Estimates, from a fitted model

# ML-estimated longitudinal sound velocity [km/s]
DyCeBaS4: 4.39
CdP: 4.31
InAs0.04P0.96 (space group F-43m, No. 216): 4.83
K6In2Sb3As: 3.02
Pr3Si12Ru4: 6.1
Cu3FeAl3Tm3: 4.48
Nb2As3: 5.7
PdRb2Sb2: 2.54
Ho0.7Y0.3: 3.31
Cu0.94Rh0.06: 4.80
K8Zn17.31Cu0.69Sb28 (space group Pm-3n): 3.48
CoNa4KO4: 5.0
Ti5.016Si2.064N0.6Al0.32: 7.8
Pb2Cu: 2.62
Gd0.1Y0.9SbPt: 4.36